formula  space group  theory  fraction of incident sunlight absorbed by an opaque specimen [%]
SrAg4Ga  Cmmm  ML-r2SCAN  24
Nb3 Rb1 Te3  P6₃/m  ML-r²SCAN+rVV10  64
YZrCo  P4/nmm  ML-r2SCAN  47
Ba1 Pd2 Sb2  P2₁/m  ML-r²SCAN+rVV10  43
Au3 Ir2  I4/mmm  ML-r2SCAN  27
MgZn2InSiSnIr4  Cmm2  ML-r2SCAN  46
Hf12 Ni10 O5 Zr8  Fd3̄m  ML-r2SCAN  45
H1 Ir9 Rh6 Sn6 W1  C2/m  ML-r2SCAN  41
Er1 Os1 Y6  P4/mmm  ML-r2SCAN  45
Au1 Cu5 P2  Immm  ML-r2SCAN  43
Ca3Cu2Ga4  C2/m  ML-r2SCAN  37
Ca1 N6 Sc3 Zr2  C2/m  ML-r2SCAN  60
Ag1 Co4 Fe2 Mg2 Sc6  Pmm2  ML-r2SCAN  42
ZrGa4Si8Pt3  Fmm2  ML-r2SCAN  43
Ru1 Sn4  I4₁/acd  ML-r2SCAN  45
Cu1 Pt6 Rh1 Sc4 Zn10  P4/mcc  ML-r2SCAN  36